Calculated results with some random noise added

Calculations on interstitial O beside a Ge_Ga substitution in beta-Ga2O3 with approximate HSE06 yield a transition level above valence band (+2/+1) of 0.96 eV.

Calculations on a W_Hf substitution in HfO2 [Pca21] with approximate HSE06 (remark: some electrons of W_Hf(-4) may be the host's own) yield a location of ε(-3/-4) above the valence band edge of 5.44 eV.